Machine-learning estimates, not calculations

Crystal & Theory & Remark & Work of separation W$_{sep}$ [J m-2] \\
\hline
BaNb$_7$O$_9$ (001) [P4/mmm] deposited on ZnAl$_2$Te$_4$ (100) [I$\bar{4}$] & ML-estimated r²SCAN+rVV10 & this method failed a lab check: work of separation & 0.6 \\